Estimates, from a fitted model

ML-estimated volume resistivity [μΩ cm]
YbTlIr2, 42.4
LuB2Si2, 23.8
MgCa2Si2, 103
Mn4Mo, 138
As2Sn2Se, 89
BiCdEu, 167
Pr4Si3Ni4, 159
NdGe2Au2, 37.7